Approximate values: calculated results with some random noise added.

Q: What is the approximate r²SCAN energy barrier for migration along [0 0 1] for interstitial Cr (Cr$_{\mathrm{i}}$) diffusion in polar orthorhombic HfO$_{2}$ (charge state 0, unpaired electrons: 2) (remark: If the spin changes on the way, to 4 unpaired electrons, the barrier in r2SCAN could be as low as 1.75 eV; If the spin changes on the way, to 4 unpaired electrons, the barrier in HSE06 could be as low as 1.60 eV)? A: about 2.4 eV.
When C migration by the interstitial mechanism in SiO2 (P3221, α-quartz, charge 0) (remark: The r2SCAN search in 72 sites also met a path whose top is at only about 2.5 eV; The lowest form's or the saddle's largest moves, in the smaller cell and then in HSE06, add up to over 0.8 Å, so HSE06's value is less sure) is treated with approximate r²SCAN, the ΔE$_{m}$ for 3D migration is 3.89 eV.
The value we adopt for the approximate HSE ΔE$_{m}$ for 3D migration of interstitial Ga (Ga$_{\mathrm{i}}$) diffusion in bixbyite Y$_{2}$O$_{3}$ (charge state +3) is about 1.53 eV.
Next is Va$_{\mathrm{Zn}}$-mediated Ni$_{\mathrm{Zn}}$ diffusion in O1 Zn1 (charge state -2, unpaired electrons: 2), where approximate r²SCAN puts the energy barrier for migration within the (0 0 1) plane at 1.06 eV.
The approximate HSE energy barrier for migration within the (0 0 1) plane for Hf migration by the interstitial mechanism in GaN (P63mc, wurtzite, charge +4) (remark: In r2SCAN a form with the displaced host atom further from the guest, or the host further rearranged, lies up to 0.2 eV below the lowest compact form) is about 1.83 eV.
Using approximate HSE, we find that the energy barrier for migration along [0 1 0] for Na migration by the interstitial mechanism in Al2O3 (C2/m, θ-phase, charge +1) is 0.2 eV.
The value we adopt for the approximate r²SCAN ΔE$_{m}$ for 3D migration of interstitial Ge (Ge$_{\mathrm{i}}$) diffusion in 3C-SiC (charge state +4) is about 3.8 eV.
What does approximate r²SCAN give for the ΔE$_{m}$ for 3D migration of interstitial Sn (Sn$_{\mathrm{i}}$) diffusion in Se1 Zn1 (charge state 0)? about 0.5 eV.
The short answer is that the approximate HSE ΔE$_{m}$ for 3D migration for W migration by the interstitial mechanism in Si (Fd-3m, diamond-cubic, charge +1, unpaired electrons: 1) (remark: If the spin changes on the way, to 3 unpaired electrons, the barrier in r2SCAN could be as low as 2.05 eV; If the spin changes on the way, to 3 unpaired electrons, the barrier in HSE06 could be as low as 1.92 eV) is about 2.37 eV.
The ΔE$_{m}$ for 3D migration obtained with approximate r²SCAN for Va$_{\mathrm{Ag}}$-mediated Sn$_{\mathrm{Ag}}$ diffusion in Ag is 0.2 eV.
In the case of interstitial Mo (Mo$_{\mathrm{i}}$) diffusion in fluorite-type CaF$_{2}$ (charge state +2) (remark: r2SCAN's barrier changed by -0.50 eV from the smaller supercell to the larger, so it may not be converged in the cell's size; The program warned of excitonic_instability at the lowest form or on the highest hop, so an electronic state may not be the lowest; At the highest saddle the closed shell isn't the lowest electronic state; If the spin changes on the way, to 2 unpaired electrons, the barrier in r2SCAN in the smaller cell could be as low as 3.77 eV; If the spin changes on the way, to 4 unpaired electrons, the barrier in r2SCAN could be as low as 2.74 eV; If the spin changes on the way, to 4 unpaired electrons, the barrier in HSE06 could be as low as 2.74 eV), the ΔE$_{m}$ for 3D migration from approximate HSE is about 4.03 eV.
With approximate HSE, the energy barrier for migration along [0 0 1] for interstitial Cu (Cu$_{\mathrm{i}}$) diffusion in orthorhombic Si$_{2}$N$_{2}$O (charge state 0, unpaired electrons: 1) is about 0.05 eV.
In the case of Ar migration by the interstitial mechanism in Ga2O3 (C2/m, β-phase, charge 0), the energy barrier for migration along [0 1 0] from approximate HSE is about 0.43 eV.
Approximate r²SCAN energy barrier for migration along [0 0 1] for Va$_{\mathrm{Zr}}$-mediated Al$_{\mathrm{Zr}}$ diffusion in monoclinic ZrO$_{2}$ (charge state -5) (remark: The guest and the vacancy have formal charges of one sign, so they may repel, and be kept together only by the definition): about 1.9 eV.
